Estimated by a model fitted to DFT

- monoclinic GaTe(201̄)/cubic GaSb(100) interface: estimated r²SCAN+rVV10 work of separation 0.2 J/m²